Output of a DFT surrogate for real and hypothetical materials (not simulated directly):

| Compound | Symmetry | Theory | Remark | Result |
|---|---|---|---|---|
| monolayer ZrS2 on Sn(100) | - | ML-r2SCAN+rVV10 with HSE06 band edges | this method failed a lab check | electron injection barrier 0.32 eV |
| Ra2Sb2O2Se3 | P-1 | ML-r2SCAN | without LO-TO splitting | top zone-centre optical mode 637 cm^-1 |